Nb4O5 (100) (P4_2/nmc) deposited on CaCN2 (01-12) (R-3m) by ML-r2SCAN+rVV10 (remark: this method failed a lab check) => work of separation W_sep 1.4 J/m^2
MgBeSn2P4 (I-4), oxygen on the phosphorus site by ML-HSE (remark: further charges may be stable) => acceptor level (0/-1) above Ev 0.9 eV
YSi3N5 (P2_12_12_1), scandium on the yttrium site, under the most favorable growth conditions for the defect by ML-r2SCAN with HSE06 band edges (remark: further charges may be stable) => E_form (EF at midgap) 1.1 eV
Sr2ZrTaO6 (Fm-3m), (110) facet by ML-r²SCAN => specific surface energy 1.3 J/m^2
TaReO6 (R3) by ML-r²SCAN => formation energy per atom -2.3 eV per atom
β-Al0.5In0.25Ga1.25O3/β-AlIn0.25Ga0.75O3 heterojunction, strained to β-AlGaO3 (001) by an ML model of a dielectric-dependent hybrid + SOC (remark: this method failed a lab check) => valence band discontinuity ΔEv (positive if higher in β-Al0.5In0.25Ga1.25O3) 0.2 eV
ZnSe (001)/V interface by ML-r²SCAN => areal energy density of the interface 0.5 J/m^2
TlSc3(BO3)4 (R32) by ML-r2SCAN+rVV10 => electron band mass 0.8 m_0